Calculated results with some random noise added

β-Ga2O3 (space group C2/m), Ge on Ga's site next to Ti on Ga's site by approximate HSE06 hybrid DFT → binding energy (positive if they attract) (between neutral defects) -0.18 eV
β-Si3N4, Hf_Si-V_Si associate by approximate HSE06 hybrid DFT (remark: the host may rearrange around Hf_Si–v_Si(-1); the host may rearrange around Hf_Si–v_Si(-2); Hf_Si–v_Si can rearrange into a lower defect) → transition level above valence band (-1/-2) 1.88 eV
Au, vacancy-mediated molybdenum diffusion on the gold sublattice by approximate r2SCAN meta-GGA → migration barrier (in all three dimensions) 0.74 eV
4H-SiC, complex formed by a silicon-on-carbon antisite defect and vanadium replacing silicon by approximate HSE06 hybrid DFT → binding energy (positive if they attract) (Si_C(+1) + vanadium_Si(+1) → Si_C–vanadium_Si(+2)) 1.43 eV
ZnS (space group F-43m), Cu migration by the vacancy mechanism, zinc-blende, on Zn's site, paired with a vacancy of Zn, charge -3 by approximate r2SCAN meta-GGA (remark: The guest and the vacancy have formal charges of one sign, so they may repel, and be kept together only by the definition) → migration barrier (in all three dimensions) 2.05 eV
hexagonal La2O3 (space group P-3m1, No. 164), N_O-V_O associate by approximate HSE06 hybrid DFT (remark: a level of N_O–v_O may be missing) → transition level above valence band (+2/+1) 2.11 eV
zinc-blende SiGe (space group F-43m, No. 216), P_Ge-H_i associate, ordered arrangement of the alloy atoms by approximate HSE06 hybrid DFT (remark: at or just beyond a band edge in HSE06) → transition level below conduction band (+2/0) 0.64 eV
HfZrO4 (space group Pc, No. 7), N_O-Si_Hf associate, ordered arrangement of the alloy atoms by approximate HSE06 hybrid DFT → transition level above valence band (+2/-1) 2.13 eV
InGaAs2 (space group P-4m2, No. 115), palladium hopping between interstitial positions, ordered zinc-blende, q = 0 by approximate HSE06 hybrid DFT → migration barrier (within the (0 0 1) plane) 0.36 eV
Si, Ge_Si-F_i associate by approximate HSE06 hybrid DFT → transition level above valence band (+1/-1) 0.89 eV
YOF (space group R-3m, No. 166), magnesium hopping between interstitial positions, rhombohedral, q = +2 by approximate r2SCAN meta-GGA (remark: The lowest form's or the saddle's largest moves, in the smaller cell and then in HSE06, add up to over 0.8 Å, so HSE06's value is less sure) → migration barrier (in all three dimensions) 3.01 eV
Al2O3 (space group R-3c, No. 167), vacancy-mediated yttrium diffusion on the aluminum sublattice, corundum, q = -3 by approximate r2SCAN meta-GGA → migration barrier (in all three dimensions) 2.14 eV
monoclinic ZrO2, Ti_Zr-V_O associate by approximate HSE06 hybrid DFT → binding energy (positive if they attract) (Ti_Zr(0) + v_O(+2) → Ti_Zr–v_O(+2)) 0.55 eV
CaF2 (space group Fm-3m), Ti migration by the vacancy mechanism, fluorite-type, on Ca's site, paired with a vacancy of Ca, charge 0 by approximate r2SCAN meta-GGA → migration barrier (in all three dimensions) 1.35 eV
GaN, Ca_Ga-Ca_Ga associate by approximate HSE06 hybrid DFT → binding energy (positive if they attract) (between neutral defects) -0.32 eV
monoclinic HfO2 (space group P2_1/c, No. 14), F_O-V_O associate by approximate HSE06 hybrid DFT → transition level below conduction band (+2/+1) 1.84 eV